None of the values below was calculated or measured; each is a machine-learned estimate of what the named method would yield. Some random noise has been added.

The binding energy of the complex (neutral pair from neutral constituents, positive means attraction) that surrogate DFT-HSE06 assigns to Ti on Ga's site next to interstitial Mn in β-Ga2O3 (C2/m) is 0.5 eV.
Based on surrogate DFT-r2SCAN, the dopant segregation energy (positive if the dopant prefers the semiconductor interior to every interface site) for the Co_i defect at the plane of contact between GdSi (FeB type) and Ge(100) (remark: an idealized interface) is estimated at -3.96 eV.
Question: For a single B atom replacing Si located at the Si(100)/NiAs$_{2}$ (relaxed from COD 9012572) boundary (remark: an idealized interface), what is the interface segregation energy (referenced to the dopant inside the semiconductor, negative if the best interface site attracts it) in surrogate DFT-r2SCAN? Answer: -0.4 eV.
The short answer is that the surrogate DFT-HSE06 binding energy (neutral defects, positive means attraction) for the C-Zr pair (Cᵢ–Zrᵢ) in zinc blende aluminum arsenide is 3.21 eV.
System: the aluminum interstitial paired with silicon-site tungsten in zinc-blende SiGe (ordered alloy); functional: surrogate DFT-HSE06; binding energy Eb for neutral pair from neutral constituents (energy cost of separating the pair): 3.8 eV.
Here the interfacial dopant segregation energy for the CuSe$_{2}$/Si(100) heterointerface hosting one Pd atom in an interstitial position (remark: an idealized interface) is given by surrogate DFT-r2SCAN as -0.69 eV.
